Values estimated by a neural network (not simulated directly).

When amorphous C27H14S6Si53 (mass density 1.943 g cm⁻³) is calculated with ML-r2SCAN+rVV10 (remark: a learned potential made the glass), the ΔE_form is 0.21 eV per atom.